Machine-learning estimates for possibly hypothetical materials (not calculations)

Crystal  Functional  Remark  eWF [eV]
crystalline Ti3Mo on amorphous HfO2  ML-DFT-r2SCAN  a learned potential made the glass; this method failed a lab check  3.64
crystalline TaTiN2 on top of a-HfO2, interfacial oxygen 7 nm⁻²  ML-DFT-r2SCAN  a learned potential made the glass; this method failed a lab check  5.18
Zr3Rh on top of a-ZrO2  ML-DFT-r2SCAN  a learned potential made the glass; this method failed a lab check  3.68
crystalline Rh3Au on top of a-ZrO2  ML-DFT-r2SCAN  a learned potential made the glass; this method failed a lab check  4.96
Tl3W on top of a-ZrO2  ML-DFT-r2SCAN  a learned potential made the glass; this method failed a lab check  3.95
crystalline RuTa on amorphous ZrO2 with 2 O/nm² between them  ML-DFT-r2SCAN  a learned potential made the glass; this method failed a lab check  4.03
crystalline Cu3TiN4 on amorphous ZrO2  ML-DFT-r2SCAN  a learned potential made the glass; this method failed a lab check  4.19
MnTa on top of a-HfO2  ML-DFT-r2SCAN  a learned potential made the glass; this method failed a lab check  3.82
crystalline Zr3NbN4 on amorphous ZrO2 with 2 O/nm² between them  ML-DFT-r2SCAN  a learned potential made the glass; this method failed a lab check  3.75
Nb3Tl on top of a-Al2O3  ML-DFT-r2SCAN  a learned potential made the glass; this method failed a lab check  4.02
Zn3Ba on amorphous HfSiO4  ML-DFT-r2SCAN  a learned potential made the glass; this method failed a lab check  3.62
Co3N on top of a-Al2O3  ML-DFT-r2SCAN  a learned potential made the glass; this method failed a lab check  4.38
crystalline Hf3TiC4 on top of a-ZrO2, interfacial oxygen 7 nm⁻²  ML-DFT-r2SCAN  a learned potential made the glass; this method failed a lab check  3.65
CrSc on top of a-HfO2  ML-DFT-r2SCAN  a learned potential made the glass; this method failed a lab check  3.34
IrRh on top of a-HfSiO4  ML-DFT-r2SCAN  a learned potential made the glass; this method failed a lab check  5.04
crystalline BaLa on top of a-Al2O3, interfacial oxygen 7 nm⁻²  ML-DFT-r2SCAN  a learned potential made the glass; this method failed a lab check  3.07
HfW on amorphous HfO2  ML-DFT-r2SCAN  a learned potential made the glass; this method failed a lab check  3.55
Ti3Sr on amorphous Al2O3  ML-DFT-r2SCAN  a learned potential made the glass; this method failed a lab check  3.22
Cr3Mn on top of a-ZrO2  ML-DFT-r2SCAN  a learned potential made the glass; this method failed a lab check  4.12
V3Nb on top of a-Al2O3  ML-DFT-r2SCAN  a learned potential made the glass; this method failed a lab check  3.83
crystalline Nb3AlN4 on top of a-Al2O3  ML-DFT-r2SCAN  a learned potential made the glass; this method failed a lab check  4.19
Bi3Ba on amorphous ZrO2  ML-DFT-r2SCAN  a learned potential made the glass; this method failed a lab check  3.70
crystalline W3V on top of a-HfO2, interfacial oxygen 2 nm⁻²  ML-DFT-r2SCAN  a learned potential made the glass; this method failed a lab check  4.00
CoHf on amorphous HfSiO4  ML-DFT-r2SCAN  a learned potential made the glass; this method failed a lab check  3.98
Al3Mo on top of a-SiO2  ML-DFT-r2SCAN  a learned potential made the glass; this method failed a lab check  4.00
SiAl on top of a-ZrO2  ML-DFT-r2SCAN  a learned potential made the glass; this method failed a lab check  3.67
crystalline HfAgN2 on amorphous Al2O3 with 4.5 O/nm² between them  ML-DFT-r2SCAN  a learned potential made the glass; this method failed a lab check  4.72
crystalline Pt3HfC4 on top of a-Al2O3, interfacial oxygen 2 nm⁻²  ML-DFT-r2SCAN  a learned potential made the glass; this method failed a lab check  4.61
crystalline Zr3Nb on top of a-Al2O3, interfacial oxygen 7 nm⁻²  ML-DFT-r2SCAN  a learned potential made the glass; this method failed a lab check  3.48
Ru3Sc on top of a-Al2O3  ML-DFT-r2SCAN  a learned potential made the glass; this method failed a lab check  3.96
Bi3Co on top of a-SiO2  ML-DFT-r2SCAN  a learned potential made the glass; this method failed a lab check  4.03
crystalline HfScN2 on top of a-Al2O3  ML-DFT-r2SCAN  a learned potential made the glass; this method failed a lab check  3.46